ML estimates for known or invented materials (not simulated directly).

Q: What does ML-r2SCAN give for the (0001) InHf3N2 surface (No. 194)?
A: The H adsorption energy (r2SCAN) is -1.5 eV.

Task: estimate the ML-RPBE result for the (104) Ni4ZnIn3 surface (No. 123).
Answer: E_ads of CO (RPBE) -1.4 eV

Task: estimate the ML model of the study of adsorption in HSE06 (starting from r²SCAN's structures) result for the (110) surface of SrPd2Al2 (P4/nmm).
Answer: HSE06 ΔE_ads(H) -0.5 eV

Task: estimate the ML-r2SCAN result for the (001) Ag2MgSnS4 surface (No. 121).
Answer: Cl adsorption energy (r2SCAN) 0.5 eV

Task: estimate the ML-RPBE result for the (010) CaZn3O4 surface (No. 31).
Answer: ΔE_H (RPBE) 0.3 eV

Task: estimate the ML-RPBE result for the (100) Ba3La2In9Ni surface (No. 5).
Answer: E_ads of COOH (RPBE) -1.3 eV

Task: estimate the ML-RPBE result for the (001) Mo3Te5 surface (No. 2).
Answer: ΔE_O (RPBE) 1.5 eV

Task: estimate the ML-r2SCAN result for the (112) surface of NbNiY (Pnma).
Answer: Cl adsorption energy (r2SCAN) -3.0 eV

Task: estimate the ML-r2SCAN result for the (10-11) Mo3Cr3Rh2 surface (No. 155).
Answer: C adsorption energy (r2SCAN) 1.0 eV

Task: estimate the ML model of the study of adsorption in HSE06+D4 (starting from r²SCAN's structures) result for the (11-21) surface of ThIrMg (P-62m).
Answer: ΔE_O* (HSE06+D4) -2.8 eV

Q: What does ML-RPBE give for the (31-1) KBaYS3 surface (No. 12)?
A: The ΔE_H (RPBE) is 1.3 eV.

Task: estimate the ML-RPBE result for the (11-20) TiTaAuN surface (No. 186).
Answer: ΔE_H (RPBE) -0.7 eV